compound  space group  system  method  remark  result
CaF2-type NiSi2(110)/cubic Rb2O(111) interface  -  -  ML-r2SCAN+rVV10 with HSE06 band edges  this method failed a lab check  barrier height ΦBn 2.03 eV
AgMg(110)–Si2N2O(010) interface  -  -  ML-r2SCAN+rVV10 with HSE06 band edges  -  barrier height ΦBn 3.72 eV
Mg(NO3)2(010) slab  Cmc21  -  ML-r2SCAN+U  -  VBM depth below vacuum 8.14 eV
Sc3GaO6(21-34) slab  R-3  from the bulk band edges  ML-HSE  -  VBM depth below vacuum 7.05 eV
Na(110)–Ni2Si(100) interface  -  -  ML-r2SCAN+rVV10  this method failed a lab check  separation work 1.50 J/m^2
Pd(001)–B-terminated Mo2B(001) interface  -  -  ML-r2SCAN+rVV10  this method failed a lab check  separation work 4.45 J/m^2
a-Zn17Al10.8Ge9.5In4.1O58.5  -  -  ML-r2SCAN+rVV10  a learned potential made the glass  formation energy -2.09 eV atom⁻¹
amorphous Ta57La33Ti10 oxide  -  -  ML-r²SCAN  a learned potential made the glass  formation energy -3.16 eV atom⁻¹
Cr3Pt electrode on a-HfO2  -  -  ML-r²SCAN  a learned potential made the glass  unrelaxed work of adhesion 2.76 J/m^2
Al4(NbO4)3  P-1  -  ML-r2SCAN+U  -  CBM effective mass 5.6 mₑ
Rh(111)–La2SiO5(100) interface  -  -  ML-r2SCAN+rVV10 with HSE06 band edges  -  barrier height ΦBn 3.17 eV
Co4RhGa5  P4/mmm  -  ML-r²SCAN  -  plasma energy ħω_p 3.90 eV
BeMg3Se4  Amm2  -  ML-r2SCAN and r2SCAN+rVV10  -  total (electronic + ionic) dielectric constant 7.1
KSrCaGe3Rh4  P-4m2  -  ML-r²SCAN  -  plasma energy ħω_p 3.20 eV
La2InSn6Pd15  Ibam  -  ML-r2SCAN+D4  -  bulk modulus K 126 GPa
KTi7GeSbN6  P3m1  (01-11) surface  ML-r²SCAN  -  WF 3.07 eV
MgPdF6(10-11) slab  R-3  from the bulk band edges  ML-r²SCAN  -  VBM depth below vacuum 10.26 eV
SiC(10-11) slab  R-3  -  ML-r²SCAN  -  VBM depth below vacuum 5.24 eV
AlAs–Al0.125In0.875As heterointerface, coherently strained to (110)-oriented GaAs  -  -  ML-HSE06 with spin–orbit coupling  this method failed a lab check  conduction band lineup (In0.875Al0.125As measured from AlAs) -0.51 eV
diamond(001) covered by Sc2Sb  -  -  ML-r2SCAN with HSE06 band edges  this method failed a lab check  barrier height ΦBn 4.02 eV
tetragonal Cu2CdSnS4(001) on top of orthorhombic AlGaN2(100) [wurtzite (11-20)], coincidence cell 3  -  -  ML-r2SCAN+rVV10 with HSE06 band edges  -  valence band lineup (Cu2CdSnS4 measured from AlGaN2) 0.75 eV
AlSb0.25P0.75/Al0.8125Ga0.1875As0.125P0.875 on GaP(001)  -  -  ML-HSE06 with spin–orbit coupling  this method failed a lab check  conduction band lineup (Al0.8125Ga0.1875As0.125P0.875 measured from AlSb0.25P0.75) 0.18 eV
W18O53(O2)  P-1  (100) slab  ML-r²SCAN  -  VBM depth below vacuum 7.77 eV
Sc2Ag2C  R-3m  neutral carbon monovacancy, C-rich  ML-r²SCAN  -  defect formation energy 2.08 eV
C12H11Cl2MnN5O  Cc  -  ML-r2SCAN+rVV10  -  bulk modulus K 16.0 GPa
MgCu2-type ZrW2(100) on top of monoclinic Y2Si2O7(010)  -  -  ML-r2SCAN+rVV10  this method failed a lab check  ideal work of separation (W_sep) 2.24 J/m^2
Nd4NbSi2Ni3Se7(011) slab  Immm  -  ML-r2SCAN+rVV10  -  WF 4.20 eV
Ga0.75In0.25As–In0.625Al0.375As0.4375P0.5625 heterointerface, coherently strained to (110)-oriented InP  -  -  ML-HSE06 with spin–orbit coupling  this method failed a lab check  conduction band lineup (In0.625Al0.375As0.4375P0.5625 measured from In0.25Ga0.75As) 0.56 eV
Cd(0001)–PtCoO2(01−12) interface  -  -  ML-r2SCAN+rVV10  this method failed a lab check  separation work 1.49 J/m^2
corundum-type Co2O3(0001) slab  -  from the bulk band edges  ML-HSE  -  VBM depth below vacuum 6.70 eV
Au5In3  Cmcm  In–Au antisite pair, charge: 0  ML-r²SCAN  -  formation energy of a close antisite pair 0.43 eV
La5RuSe4  I4/m  -  ML-r2SCAN+rVV10  -  E_f -1.85 eV atom⁻¹